Learned estimates of DFT results for materials that may not exist (not simulated directly)

Formula & Symmetry & System & Theory & Remark & Result \\
\hline
amorphous 25.7Al$_2$O$_3$·21.3Ta$_2$O$_5$·33.8GeO$_2$·19.1TiO$_2$ & - & - & ML-r2SCAN+rVV10 & a learned potential made the glass & per-atom formation energy -2.80 eV per atom \\
(As$_4$SeS$_2$)(As$_4$S$_3$)$_2$ (014) surface & P$\bar{1}$, No. 2 & - & ML-r2SCAN & - & surface formation energy 0.08 J/m2 \\
Cs$_2$NaAuCl$_6$ & I4/mmm, No. 139 & interchange of one Na atom and one Au atom, charge: 0 & ML-r2SCAN+rVV10 & - & swap energy ΔE$_{swap}$ for two nearby atoms 1.33 eV \\
ordered Na$_{0.4}$Li$_{1.6}$O (100) surface & I4/mmm, No. 139 & from the bulk band edges & ML-r2SCAN & - & ionization potential 3.87 eV \\
Li$_2$CeGaTe$_4$ (001) surface & I$\bar{4}$2m, No. 121 & from the bulk band edges & ML-r2SCAN+rVV10 & - & ionization potential 4.51 eV \\
Rb$_2$WAs$_2$O$_9$ & P$\bar{1}$, No. 2 & - & ML-r2SCAN & - & m$_h$* 13.9 m_0 \\
a-Si$_{0.66}$Al$_{0.34}$O$_{1.696}$N$_{0.089}$ & - & - & ML-r2SCAN+rVV10 & a learned potential made the glass & mass density (ρ) 2.47 g/cc \\
Mg$_2$GaNbN$_4$ & Pmn2$_1$, No. 31 & antisite Ga on the N sublattice & ML-DD-RSH-CAM & further charges may be stable & acceptor level (0/-1) above E$_v$ 3.55 eV \\
Al$_x$Ga$_{1-x}$P (x = 0.3125)/GaAs interface on a (110) GaAs substrate & - & - & ML-HSE06 + SOC & this method failed a lab check & E$_c$(second layer) - E$_c$(first layer) -0.09 eV \\
amorphous Ta71Lu25Si4 oxide & - & - & ML-r2SCAN & a learned potential made the glass & static dielectric constant ε$_0$ 16.2 \\
Y$_3$MgSi$_4$Ni$_2$IrC (112) surface & P4/mmm, No. 123 & - & ML-r2SCAN & - & E$_{vac}$ − E$_F$ 3.90 eV \\
ZnSnSbAs & Cc, No. 9 & interstitial Sn diffusion, ion charge: 3, path: the easiest & ML-r2SCAN on a learned potential's paths & - & diffusion barrier 0.52 eV \\
WNi4 on 6H-SiC(000-1) & - & - & ML-r2SCAN with HSE06 band edges & this method failed a lab check & n-type barrier height 1.13 eV \\
Hf$_5$Zr$_5$CN$_6$ (210) surface & Pmm2, No. 25 & - & ML-r2SCAN & - & surface formation energy 2.08 J/m2 \\
BaMn(PO4)Cl2 & P21/c & (001) surface & ML-r2SCAN+U & - & ionization potential 7.18 eV \\
Y$_2$MoO$_5$ & I4/m, No. 87 & Y vacancy diffusion, ion charge: 3, path: the easiest & ML-HSE06 on a learned potential's paths & - & diffusion barrier 2.29 eV \\
Si(111) covered by ScPd$_2$Ga & - & - & ML-r2SCAN with HSE06 band edges & this method failed a lab check & n-type barrier height 0.40 eV \\
LaCuO$_2$(01$\bar{1}$2) contacted by NiSi(011) & - & - & ML-r2SCAN+rVV10 with HSE06 band edges & this method failed a lab check & n-type barrier height 1.15 eV \\
CoAl(110) on Ti-ended Ti2SnC(0001) (211 MAX structure) & - & - & ML-r2SCAN+rVV10 & this method failed a lab check & interfacial work of separation 4.65 J/m2 \\
a-Ge$_{16}$Si$_{48}$S$_{36}$ & - & - & ML-r2SCAN+rVV10 & a learned potential made the glass & per-atom formation energy -0.19 eV per atom \\
Mo(Ba) alloy at 450 K & - & - & ML-r2SCAN & - & GB segregation free energy -2.56 eV \\
CuMg$_2$Co$_3$O$_8$ & R3m, No. 160 & - & ML-r2SCAN+U & without LO-TO splitting & ω$_{max}$(Γ) 696 cm⁻¹ \\
amorphous 60ZnO·24SiO$_2$·16SnO$_2$ & - & - & ML-r2SCAN & a learned potential made the glass & static dielectric constant ε$_0$ 10.8 \\
Bi$_2$Si$_3$O$_9$ & P6$_3$/m, No. 176 & O-site C & ML-r2SCAN with HSE06 band edges & further charges may be stable & acceptor level (0/-1) above E$_v$ 2.70 eV \\